Estimates, from a fitted model

ML-estimated elastic constant C44 [gigapascals]
CoLa₂O₁₂Sr₂Te₂ [R-3m] is 56
Co₀.₉₉Ru₀.₀₁ is 90
H3NaCr2O8 is 15
Cu₃Sb is 31
Nb₂O₉Pb₃Zn is 54
CrFeGe [Fm-3m] is 65
TbZn3As3 is 33
In₃La₂N₅ is 63
Rb2Bi3AgCl12 is 9
Ba₀.₈₈Sr₀.₁₂O is 36
Pr₅Sn₄ is 27
K0.1Cu1.9O is 14
MoPbO5 is 27
Cd₂Si is 33
CsSn₀.₈₆Ge₀.₁₄Br₃ is 6.0
VPb2 is 26